Surrogate-model predictions

alpha-quartz silica [P3<sub>2</sub>21], As–Cu defect pair (As<sub>Si</sub>–Cu<sub>i</sub>) by surrogate HSE (remark: shallow levels aren't counted) -> E(3+/2+) - E<sub>VBM</sub> 0.39 eV
monoclinic gallium oxide, N–P defect pair (NO–PO) by ML-predicted HSE (remark: shallow levels aren't counted) -> E(6+/4+) - E<sub>VBM</sub> 0.59 eV
HfZrO4 [Pc], Cu on Zr's site next to interstitial F, an ordered alloy by surrogate HSE (remark: shallow levels aren't counted) -> E(0/1-) - E<sub>VBM</sub> 1.02 eV
4H-silicon carbide, As–S defect pair (AsC–SC) by ML-HSE (remark: shallow levels aren't counted) -> E(2+/1+) - E<sub>VBM</sub> 2.32 eV
α-alumina, C–Cd defect pair (CAl–CdAl) by estimated HSE (remark: shallow levels aren't counted) -> E(3-/4-) - E<sub>VBM</sub> 6.46 eV
wurtzite gallium nitride, Be–Mo defect pair (BeGa–MoGa) by estimated HSE (remark: shallow levels aren't counted) -> E(2+/1+) - E<sub>VBM</sub> 1.28 eV
baddeleyite-type hafnium oxide, F–P defect pair (FO–PHf) by ML-HSE (remark: shallow levels aren't counted) -> E(0/2-) - E<sub>VBM</sub> 4.76 eV
MgO (magnesium oxide) [Fm-3m], Ti-for-Mg substitution next to vanadium in an interstitial position by estimated HSE (remark: shallow levels aren't counted) -> E(1+/0) - E<sub>VBM</sub> 5.52 eV
beta-Si3N4 [P63/m], Te on N's site next to interstitial H by estimated HSE (remark: shallow levels aren't counted) -> E(2+/0) - E<sub>VBM</sub> 2.41 eV